# ML estimates for materials that may not exist (not calculations)

ML-r²SCAN+rVV10 run on TePbS4 (space group Cmm2), neutral S vacancy defect (Vac_S), S-rich finished: defect formation energy = 0.3 eV
ML-r²SCAN+rVV10 run on ThCsS2F (space group P2_1/m) finished: hole mass = 4 m_e
ML-DFT (r2SCAN) run on HgSi2O5 (space group P2_1/c) finished: bulk modulus = 53 GPa
an ML model of a dielectric-dependent hybrid + spin-orbit coupling run on LaYO3/KTaO3 heterojunction, pseudomorphic on LaInO3(001) (remark: this method failed a lab check) finished: hole barrier from the first layer into the second = -0.2 eV
ML-DFT (LDA) run on MoCoU4 (10-13) (space group P6/mmm) finished: work function = 4.0 eV
ML-DFT (r2SCAN) run on glassy Fe73Ta12Si15 (remark: a learned potential made the glass) finished: density = 8.8 g/cm³
ML-r²SCAN with hybrid band edges run on amorphous AlPO4 on monolayer MoS2 (remark: a learned potential made the glass; this method failed a lab check) finished: electron barrier = 2.9 eV
ML-r²SCAN with HSE06 band edges run on interface between Ta5As4 and 4H-SiC (000-1) (remark: this method failed a lab check) finished: electron barrier = 1.4 eV
ML-DFT (r2SCAN) run on Cu (space group Pm-3n), single iron impurity atom finished: heat of solution from its element = 0.8 eV
an ML model of a dielectric-dependent hybrid + spin-orbit coupling run on Ba0.5Sr0.5HfO3/Ba0.5Sr0.5Hf0.75Ti0.25O3 on GdScO3(001) (remark: this method failed a lab check) finished: hole barrier from the first layer into the second = -0.1 eV
ML-r²SCAN+rVV10 run on Zr13Sb22Se44S21 glass (remark: a learned potential made the glass) finished: formation energy = -0.5 eV/atom
ML-hybrid DFT (HSE06) run on SiBr3 (space group C2/m) finished: estimated band gap = 5.1 eV
ML-DFT (r2SCAN) run on glassy Fe86Ta5B9 (remark: a learned potential made the glass; the modulus is about 15% above a fully relaxed glass's) finished: Young's modulus = 154 GPa
ML-DFT (r2SCAN) run on Ba2Sr4Ga9Au15 (space group I-42m) finished: estimated band gap = 0.0 eV
ML-DFT (r2SCAN) run on Ga10Sb25Se65 glass (remark: a learned potential made the glass) finished: static dielectric constant = 23
ML-DFT (r2SCAN) run on interface between ScB2 and InP (110) finished: interface energy = 0.9 J/m²
ML-r²SCAN with HSE06 band edges run on ScYO2Se (space group P2_1/m), substitutional Ti impurity at the Sc site (Ti_Sc) (remark: further charges may be stable) finished: transition level above valence band (+1/0) = 2.1 eV
ML-DFT (r2SCAN) run on MnRuMgY (211) (space group F-43m) finished: surface energy = 1.2 J/m2
ML-DFT (r2SCAN) run on Fe3BiN (space group Pm-3m), (111) surface finished: work function = 4.5 eV
ML-DFT (r2SCAN) run on SnAl2In3La3O14 (space group P321) finished: mean electron mass = 0.4 m_e
ML-DFT (r2SCAN) run on TiHf7O16 (space group P1) (remark: without LO-TO splitting) finished: top optical phonon = 776 cm-1
ML-DFT (r2SCAN) run on a-SiO2 with a Be3Ir overlayer (remark: a learned potential made the glass; this method failed a lab check) finished: effective work function = 3.9 eV
ML-hybrid DFT (HSE06) run on C19H16F4O (01-1) (space group P-1), from the bulk band edges finished: ionization energy = 6.0 eV
ML-DFT (r2SCAN) run on HfAg2 (space group I4/mmm) finished: bulk modulus = 126 GPa